Estimates, from a fitted model

Each compound, then its ML-estimated bandgap [eV]
BiSmO4 is 2.40
Cu2ZnGe0.25Si0.75Se4 is 1.87
WPr2SrO7 is 3.58
Ta3Gd3Ca8Ge3O26 is 4.85
hexagonal Ca2Ge12As7 (space group P63/m) is 0.70
Ag6PSe5Cl is 1.59
BVPbO5 is 2.81
Li0.6Na0.4TbO2 is 5.50
ZnLi2O2 is 4.63
monoclinic AgGa2KSe4 (space group P21/c) is 1.92
rhombohedral Ir2Ge3Se3 (space group R-3) is 0.74
Pt2La2O5Se2 is 1.47
cubic IAs0.9934N0.0066 (space group F-43m) is 1.46
Y1.46Al0.54Se3 is 2.30
hexagonal Hg3AsSe4Cl (space group P63mc) is 2.15
Al11H6NO18 is 6.98